Approximate values from a learned model for real and hypothetical materials (not simulated directly)

We ran ML-r2SCAN+rVV10 on R-3 ZnGeO3(0001) on R-3m KHoS2(0001) (remark: this method failed a lab check) and found that its W_sep is 0.79 J m⁻².

We ran ML-HSE06 on the (102) surface of YCrNbO7 (P21/c) (from the bulk band edges) and found that its IP is 9.02 eV.

When silicon zinc germanium oxide glass (Si0.53Zn0.28Ge0.19O1.72) is calculated with ML-r2SCAN+rVV10 (remark: a learned potential made the glass), the mass density (ρ) is 3.21 g/cm³.

When H at an interstitial site (H_i) in chalcopyrite-type CuPN2 is calculated with ML-r2SCAN with HSE06 band edges (remark: further charges may be stable), the donor level (+/0) above E_v is 1.96 eV.

We ran ML-r2SCAN+rVV10 on Rb2Mg24Te25 (I-4m2) and found that its B_0 is 32.8 GPa.

We ran ML-r2SCAN with HSE06 band edges on the O vacancy (V_O) in spinel ZnSc2O4 (in the growth that favours it most) (remark: further charges may be stable) and found that its defect formation energy with E_F halfway between the VBM and CBM is 1.47 eV.

When monolayer Bi2Se3/Sn (100) is calculated with ML-r2SCAN+rVV10, the unrelaxed W_sep is 0.40 J m⁻².

When Mn on the Fe site (Mn_Fe) in Mn2Fe2O7 (Fd-3m) is calculated with ML-r2SCAN with HSE06 band edges (remark: further charges may be stable), the acceptor level (0/-) above E_v is 1.93 eV.

We ran ML-HSE06, on the structure from r2SCAN+rVV10 on AsSbO5 (P212121) and found that its HSE06 electronic dielectric constant is 3.12.

When interstitial F in PbCuAsS3 (Pmn21) is calculated with an ML model of the study of a defect (r2SCAN+rVV10, against HSE06's band edges) (remark: further charges may be stable), the ΔH_f of the defect at E_F = E_VBM + E_g/2 in its most favorable growth limit is 0.71 eV.

When Ge-Sc-Si-Sr-O glass (cation ratio Ge:Sc:Si:Sr = 82:12:4:2) is calculated with ML-r2SCAN (remark: a learned potential made the glass), the estimated bandgap with tail states is 3.67 eV.

When the (10-10) CuTeCl2 surface (R-3m) is calculated with ML-r2SCAN+rVV10, the work function Φ is 5.62 eV.

When As-Se-Te glass (31 at.% Se and 21 at.% Te, balance As) is calculated with ML-r2SCAN+rVV10 (remark: a learned potential made the glass), the mass density (ρ) is 4.82 g/cm³.

We ran ML-r2SCAN+U on AcMn3Cr4O12 (Im-3) and found that its hole effective mass m_h* is 5.0 mₑ.

When Si26.4Al11.7Y3.8O22.1N36 glass is calculated with ML-r2SCAN+rVV10 (remark: a learned potential made the glass), the Young's modulus is 182 GPa.

We ran ML-r2SCAN on CuV2Te4 (Pmc21) and found that its shear modulus μ is 26.6 GPa.